# Estimates from a network trained on simulations for possibly hypothetical materials

Calculations on the rhombohedral ZnPdF6(0001)/orthorhombic CaPtO3(011) interface with ML-r2SCAN+rVV10 yield an interface dipole barrier of 2.56 eV.
With ML-r2SCAN+rVV10, we obtain for the cubic Au(111)/cubic RbBr(100) interface an interface dipole barrier of 1.30 eV.
With ML-r2SCAN+rVV10, we obtain for the trigonal PtS2(0001)/cubic GaAs(110) interface an interface dipole barrier of 0.34 eV.
Calculations on the trigonal IrGe4(10-10)/tetragonal AuBr(001) interface with ML-r2SCAN+rVV10 yield an interface dipole barrier of 0.04 eV.
With ML-r2SCAN+rVV10, we obtain for the rhombohedral RbIO3(11-20)/cubic GaSb(110) interface an interface dipole barrier of -1.07 eV.
With ML-r2SCAN+rVV10, we obtain for Fm-3m Co2MnSi(111) on Pnma Ca2Ge(100), fit 2 an interface dipole barrier of 2.07 eV.
Calculations on the monoclinic Ni3Sn4(100)/cubic La2O3(110) interface with ML-r2SCAN+rVV10 yield an interface dipole barrier of 2.38 eV.
Calculations on the monoclinic Zn2V2O7(110)/tetragonal CuBSe2(110) interface with ML-r2SCAN+rVV10 yield an interface dipole barrier of 0.06 eV.
With ML-r2SCAN+rVV10, we obtain for P63/mmc La(0001) on P3221 SiO2(01-11) an interface dipole barrier of -1.37 eV.
With ML-r2SCAN+rVV10, we obtain for the hexagonal WC(10-10)/tetragonal BaSrTi2O6(100) [perovskite (110)] interface an interface dipole barrier of 1.39 eV.
With ML-r2SCAN+rVV10, we obtain for the orthorhombic PbCl2(100)/cubic KMgF3(100) interface an interface dipole barrier of 0.36 eV.
With ML-r2SCAN+rVV10, we obtain for the cubic VN(100)/tetragonal InGaAs2(100) [zincblende (110)] interface, lattice match 2 an interface dipole barrier of -0.82 eV.
Calculations on the orthorhombic P2O5(100)/cubic YPtSb(110) interface with ML-r2SCAN+rVV10 yield an interface dipole barrier of 0.15 eV.
With ML-r2SCAN+rVV10, we obtain for the tetragonal BaTiO3(100)/cubic C(110) interface an interface dipole barrier of -0.62 eV.
With ML-r2SCAN+rVV10, we obtain for the rhombohedral Sr2NBr(0001)/cubic YNiBi(110) interface an interface dipole barrier of 0.06 eV.
Calculations on the tetragonal ZnAl2Se4(100)/monoclinic BiVO4(11-1) interface with ML-r2SCAN+rVV10 yield an interface dipole barrier of 0.31 eV.
With ML-r2SCAN+rVV10, we obtain for the trigonal MgBr2(0001)/orthorhombic Pb3O4(100) interface an interface dipole barrier of -0.10 eV.
Calculations on Im-3m Ta(111) on Fm-3m NaCl(100) with ML-r2SCAN+rVV10 yield an interface dipole barrier of 1.76 eV.
Calculations on the rhombohedral B13C2(0001)/cubic Li2O(111) interface with ML-r2SCAN+rVV10 yield an interface dipole barrier of 3.22 eV.
Calculations on the orthorhombic PbO(100)/orthorhombic InS(010) interface with ML-r2SCAN+rVV10 yield an interface dipole barrier of -0.43 eV.
Calculations on the cubic Ir3Ge7(100)/orthorhombic YScO3(100) interface with ML-r2SCAN+rVV10 yield an interface dipole barrier of 1.12 eV.
With ML-r2SCAN+rVV10, we obtain for the cubic RuSi(100)/tetragonal CuGaSe2(101) interface an interface dipole barrier of -0.18 eV.
With ML-r2SCAN+rVV10, we obtain for the rhombohedral NaYS2(0001)/orthorhombic GeS(100) interface an interface dipole barrier of -0.96 eV.
Calculations on the hexagonal BN(0001)/rhombohedral BaTiO3(11-20) interface with ML-r2SCAN+rVV10 yield an interface dipole barrier of 0.40 eV.